Machine-learning estimates, not calculations

estimated r²SCAN+rVV10 predicts that SrAg$_{5}$ (11$\bar{2}$1) deposited on InNbO$_{4}$ (010) (remark: this method failed a lab check: work of separation) has a work of separation of 1.33 J/m².
estimated r²SCAN+rVV10 gives Pt$_{6}$Si$_{5}$ (001) deposited on Hf$_{2}$Ge (211) a work of separation of 3.52 J/m².
estimated r²SCAN+rVV10 gives VRh$_{3}$ (110) deposited on CaHCl (001) (remark: this method failed a lab check: work of separation) a work of separation of 0.68 J/m².
estimated r²SCAN+rVV10 gives P63/mmc Ti(10-10) on P4/mmm CoPt(100) a work of separation of 5.66 J/m².
estimated r²SCAN+rVV10 predicts that Fm-3m YP(100) on P6/mmm SrAg5(0001) has a work of separation of 1.29 J/m².
estimated r²SCAN+rVV10 gives NiGe (101) deposited on As (0001) a work of separation of 1.19 J/m².
estimated r²SCAN+rVV10 gives R-3m NaLuS2(0001) on I41/amd LuPO4(100) a work of separation of 0.41 J/m².
estimated r²SCAN+rVV10 gives Fm-3m TbTe(100) on F-43m GaAs(100) (remark: this method failed a lab check: work of separation) a work of separation of 1.07 J/m².
estimated r²SCAN+rVV10 predicts that Pm-3m AuZn(111) on Pm-3n Nb3Te(100) has a work of separation of 3.06 J/m².
estimated r²SCAN+rVV10 predicts that TaAs (001) deposited on MgTe (11$\bar{2}$0) (remark: this method failed a lab check: work of separation) has a work of separation of 1.5 J/m².
estimated r²SCAN+rVV10 predicts that RbDyS$_{2}$ (11$\bar{2}$0) deposited on Li$_{2}$PdO$_{2}$ (001) has a work of separation of 0.63 J/m².
estimated r²SCAN+rVV10 predicts that FeAl$_{6}$ (111) deposited on FeNi$_{3}$ (100) has a work of separation of 4.44 J/m².
estimated r²SCAN+rVV10 predicts that K (100) deposited on In$_{2}$S$_{3}$ (001) (remark: this method failed a lab check: work of separation) has a work of separation of 1.14 J/m².
estimated r²SCAN+rVV10 gives Zr$_{2}$Ni (211) deposited on Ag (111) a work of separation of 2.74 J/m².
estimated r²SCAN+rVV10 predicts that W$_{5}$Si$_{3}$ (100) deposited on TaMoN (001) has a work of separation of 1.85 J/m².
estimated r²SCAN+rVV10 predicts that Ir (100) deposited on TiS$_{3}$ (10$\bar{1}$) (remark: this method failed a lab check: work of separation) has a work of separation of 2.7 J/m².
estimated r²SCAN+rVV10 gives the LiTl(110)/K2PtCl6(110) interface (remark: this method failed a lab check: work of separation) a work of separation of 0.95 J/m².
estimated r²SCAN+rVV10 predicts that Sb (0001)/B-terminated NbB$_{2}$ (0001) (remark: this method has passed no lab check, and failed one on pairs that react) has a work of separation of 0.91 J/m².
estimated r²SCAN+rVV10 gives Ta (110)/corundum-structured Ga$_{2}$O$_{3}$ (0001) (remark: this method failed a lab check: a work of adhesion's change between two substrates) a work of separation of 1.93 J/m².
estimated r²SCAN+rVV10 predicts that SiTe$_{2}$ (0001) deposited on PdGe (111) has a work of separation of 1.12 J/m².
estimated r²SCAN+rVV10 predicts that Cmcm TiSi2(021) on Fm-3m Co(100) has a work of separation of 4.24 J/m².
estimated r²SCAN+rVV10 predicts that SrBiO$_{3}$ (010) deposited on SiC (110) [F$\bar{4}$3m] has a work of separation of 2.85 J/m².
estimated r²SCAN+rVV10 predicts that ErMg (110) deposited on cubic ZnS (110) (remark: this method failed a lab check: work of separation) has a work of separation of 2.08 J/m².
estimated r²SCAN+rVV10 predicts that Pm-3m BaSnO3(100) on Fm-3m Li2Se(110) has a work of separation of 1.34 J/m².
estimated r²SCAN+rVV10 predicts that Er (10$\bar{1}$0) deposited on Hf$_{3}$AlN (021) has a work of separation of 3.2 J/m².
estimated r²SCAN+rVV10 predicts that Cmcm TiSi2(010) on P-6m2 WC(11-20) has a work of separation of 4.3 J/m².
estimated r²SCAN+rVV10 predicts that Nb (100) deposited on hexagonal MoS$_{2}$ (0001) (remark: this method failed a lab check: work of separation) has a work of separation of 2.13 J/m².
estimated r²SCAN+rVV10 gives monoclinic Al$_{2}$O$_{3}$ (100) deposited on BaO (100) a work of separation of 0.91 J/m².
estimated r²SCAN+rVV10 predicts that Pd$_{7}$Se$_{4}$ (010) deposited on Ir (111) has a work of separation of 2.77 J/m².
estimated r²SCAN+rVV10 predicts that Fe$_{3}$O$_{4}$ (100) deposited on Ti$_{3}$AlN (100) has a work of separation of 4 J/m².
estimated r²SCAN+rVV10 predicts that Pm-3m NbIr3(111) on P4/mmm MnPt(101) has a work of separation of 4.83 J/m².
estimated r²SCAN+rVV10 predicts that P6/mmm NbB2(0001) on P4/nmm TaMoN(001) has a work of separation of 3.12 J/m².